Crystal, Symmetry, System, Method, Remark, Result
Y2Bi2O7, Cm, "neutral Y vacancy, Y-rich", ML-r2SCAN+rVV10, -, defect formation energy 12.0 eV
Sb, R-3m, dilute W solute, ML-r2SCAN+rVV10, -, heat of solution with respect to the pure elemental solute 3.2 eV
AuIn₂/AlGaSb₂(001) interface, -, -, ML-r2SCAN with HSE06 band edges, this method failed a lab check, barrier height ΦBn 0.5 eV
Ba₃ZrF₁₀, Cmcm, Ba vacancy (V_{Ba}), ML-DD-RSH-CAM, further charges may be stable, (+1/0) thermodynamic transition level above the valence band edge 2.8 eV
CaCrO₂, R3̄m, (101̄4) surface plane, an ML model of the study of adsorption in HSE06+D4 (starting from r2SCAN's structures), -, HSE06-D4 adsorption energy of H₂O -0.8 eV
ordered SiTe₀.₂₅Se₀.₇₅, Pmn2₁, -, ML-r2SCAN+rVV10, -, E_form 0.0 eV atom⁻¹
K₂BeSiSe₄, P1, -, ML-r2SCAN+rVV10, -, effective mass of electrons 0.8 mₑ
amorphous Ga₀.₃₄Ge₀.₀₄Sb₀.₀₃Se₀.₅₉, -, -, ML-r²SCAN, a learned potential made the glass, static dielectric constant ε0 13
amorphous Ti₀.₇₆Zn₀.₂₄O₁.₇₆, -, -, ML-r2SCAN with HSE06's shift, a learned potential made the glass; this method failed a lab check, estimated Tauc gap energy ET 4.0 eV
single-layer PdSe₂/Y(0001) interface, -, -, ML-r2SCAN+rVV10, -, work of separation without relaxation 5.5 J/m^2
Al, Fm3̄m, Ti in dilute solid solution, ML-r²SCAN, -, heat of solution with respect to the pure elemental solute -1.2 eV
amorphous Si₀.₃₃P₀.₁C₀.₂N₀.₃₇ (2.743 g/cm3), -, -, ML-r²SCAN, a learned potential made the glass, static dielectric constant ε0 9